Estimated by a model fitted to DFT

C2/m Y2Si2O7(110) on R-3c NdAlO3(10-14) by ML-estimated r2SCAN+rVV10 => work of separation per unit area 1.89 J m-2
Fm-3m PtSn2(111) on F-43m GaP(111)B by ML-estimated r2SCAN+rVV10 (remark: this method failed a lab check: work of separation) => work of separation per unit area 1.46 J m-2
tetragonal Ti₅Te₄(110) on fcc Pb(110) by ML-estimated r2SCAN+rVV10 => work of separation per unit area 0.59 J m-2
cubic YPt₃(100) on body-centered tetragonal In(101) by ML-estimated r2SCAN+rVV10 => work of separation per unit area 3.34 J m-2
Fm-3m Ir(100) on Pm-3m PrCd(100) by ML-estimated r2SCAN+rVV10 => work of separation per unit area 4.74 J m-2
Cmcm TaB(010) on P6/mmm YSi2(10-10) by ML-estimated r2SCAN+rVV10 => work of separation per unit area 4.22 J m-2
Cr(110) on ZrC(110) (rock salt structure) by ML-estimated r2SCAN+rVV10 (remark: this method has passed no lab check, and failed one on pairs that react) => interface separation energy 4.49 J m-2
β-Ag₂MoO₄(111) on orthorhombic PdF₄(110) by ML-estimated r2SCAN+rVV10 => work of separation per unit area 1.66 J m-2
Cmcm ZrSi2(001) on Im-3m Na(100) by ML-estimated r2SCAN+rVV10 => work of separation per unit area 0.99 J m-2
rhombohedral BaTiO₃(11-20) on tetragonal Ba₂ZnN₂(001) by ML-estimated r2SCAN+rVV10 => work of separation per unit area 0.86 J m-2
TiSi₂(021) (Cmcm) on cubic PdCu₃(100) by ML-estimated r2SCAN+rVV10 => work of separation per unit area 3.42 J m-2
Pm-3m ZrRh3(100) on Im-3m W(100) by ML-estimated r2SCAN+rVV10 => work of separation per unit area 5.98 J m-2
CsCl-type TbZn(111) on fcc Au(100) by ML-estimated r2SCAN+rVV10 => work of separation per unit area 3.19 J m-2
Re(0001) on VN(110) (rock salt structure) by ML-estimated r2SCAN+rVV10 (remark: this method has passed no lab check, and failed one on pairs that react) => interface separation energy 3.94 J m-2
cubic Co₂MnGa(110) on antifluorite Ir₂P(110) by ML-estimated r2SCAN+rVV10 => work of separation per unit area 4.47 J m-2
tetragonal K₂HgO₂(001) on orthorhombic BaCeO₃(010) by ML-estimated r2SCAN+rVV10 => work of separation per unit area 0.83 J m-2
trigonal CaCd₂Sb₂(0001) on cubic CdS(111)B by ML-estimated r2SCAN+rVV10 => work of separation per unit area 0.74 J m-2
P6/mmm LaZn5(0001) on Cmc21 Si2N2O(110) by ML-estimated r2SCAN+rVV10 (remark: this method failed a lab check: work of separation) => work of separation per unit area 2.03 J m-2
Nb(110)–B-terminated MgB₂(10−14) (aluminium diboride structure) interface by ML-estimated r2SCAN+rVV10 (remark: this method has passed no lab check, and failed one on pairs that react) => interface separation energy 3.12 J m-2
tetragonal YPO₄(110) on tetragonal NiF₂(100) by ML-estimated r2SCAN+rVV10 => work of separation per unit area 1.84 J m-2
rock-salt ErAs(100) on cubic Li₂S(110) by ML-estimated r2SCAN+rVV10 (remark: this method failed a lab check: work of separation) => work of separation per unit area 0.63 J m-2
P4/mmm K2PtCl4(001) on P21/m TiS3(001) by ML-estimated r2SCAN+rVV10 => work of separation per unit area 0.19 J m-2
Im-3m Mo(110) on Im-3 IrSb3(110) by ML-estimated r2SCAN+rVV10 (remark: this method failed a lab check: work of separation) => work of separation per unit area 2.91 J m-2
tetragonal WSi₂(001) on perovskite YScO₃(001) by ML-estimated r2SCAN+rVV10 (remark: this method failed a lab check: work of separation) => work of separation per unit area 2.22 J m-2
P4/mmm NbIr(101) on P21212 As2SO6(001) by ML-estimated r2SCAN+rVV10 (remark: this method failed a lab check: work of separation) => work of separation per unit area 1.66 J m-2
R-3m LiCoO2(10-14) on Cc Ga2Se3(010) by ML-estimated r2SCAN+rVV10 => work of separation per unit area 0.54 J m-2
Os(0001)–BaWO₄(001) (scheelite structure) interface by ML-estimated r2SCAN+rVV10 (remark: this method failed a lab check: a work of adhesion's change between two substrates) => interface separation energy 0.87 J m-2
P63/mmc PdTe(0001) on P-62m Pd2Si(0001) by ML-estimated r2SCAN+rVV10 => work of separation per unit area 2.33 J m-2
cubic ScAl₃(110) on fcc Ac(110) by ML-estimated r2SCAN+rVV10 => work of separation per unit area 2.05 J m-2
cubic ZrRu(110) on hexagonal AlN(10-10) by ML-estimated r2SCAN+rVV10 (remark: this method failed a lab check: work of separation) => work of separation per unit area 2.59 J m-2
B20 PdGa(100) on c-BN(100) by ML-estimated r2SCAN+rVV10 (remark: this method failed a lab check: work of separation) => work of separation per unit area 2.38 J m-2
orthorhombic HfTe₅(010) on trigonal La₂O₃(0001) by ML-estimated r2SCAN+rVV10 (remark: this method failed a lab check: work of separation) => work of separation per unit area 0.31 J m-2